These calculated values have been blurred a little, so none is exact

According to approximate r2SCAN, Sn on the Ge site paired with a Ge vacancy [-1] in Ge (diamond-cubic, unpaired electrons: 1) (remark: At the lowest form or the saddle a carrier is only weakly bound, and spreads over much of the supercell; The program warned of excitonic_instability at the lowest form or on the highest hop, so an electronic state may not be the lowest) has an energy barrier for diffusion (excluding formation) (in all three dimensions) of 0.52 eV.

According to approximate r2SCAN, the Br interstitial, q = +1 in wurtzite GaN (remark: In r2SCAN a form with the displaced host atom further from the guest, or the host further rearranged, lies up to 0.2 eV below the lowest compact form) has a diffusion barrier (within the (0 0 1) plane) of 1.18 eV.